{"formula": "Cd4MgS5 (cadmium magnesium sulfide)", "sg": "P6_3mc", "xc": "ML-DFT (r2SCAN)", "electronic contribution to the dielectric constant from r2SCAN": 5.02}
{"formula": "AgCdGaS3 (silver cadmium gallium sulfide)", "sg": "Cm", "xc": "ML-hybrid DFT (HSE06)", "estimated band-gap energy [eV]": 1.51}